Estimates, from a fitted model

Each compound, then its ML-estimated shear modulus G [GPa]
MnNi0.4Cu0.6Sb: 40
RuAs5 (P21/m, #11): 72
KLuCo2Sn2F16: 25
MgSr2Sb2: 21
Li3Fe5F15: 32
B2Fe4.95Mn0.05Si: 110
BaNaF3: 31
Ni3S: 56
Co2Sb2O5: 27
Mn0.981Ge1.6As0.4: 55
Zr3N0.2Nb0.8C: 73
Ca0.4Cu0.967Pt0.6 (Fm-3m, #225): 43
La2AlV9 (P6/mmm, #191): 40
KZnI3: 6.0
RbSrF3: 22
Cu3Si: 61